Ca3ZrSe2F6 (space group P-3m1); ML-r²SCAN shifted to the HSE06 gap; birefringence at long wavelengths: 0.09
K$_{2}$CsCl$_{3}$ (space group Immm, #71); ML-r²SCAN shifted to the HSE06 gap with spin–orbit coupling; birefringence at long wavelengths: 0.003
CuFeAu$_{2}$O$_{6}$ (space group C2/c, #15); ML-r²SCAN+U shifted to the HSE06 gap; birefringence at long wavelengths: 0.4
C$_{24}$H$_{24}$MnPb$_{6}$O$_{8}$S$_{2}$ (space group P$\bar{1}$, #2); ML-r²SCAN+rVV10 shifted to the HSE06 gap; birefringence at long wavelengths: 0.14